These calculated values have been blurred a little, so none is exact

- ferroelectric orthorhombic HfO2, nearest-neighbor pair of a Zr atom occupying a Hf site and Si on the Hf site: approximate HSE06 transition level above valence band (0/-1) 4.71 eV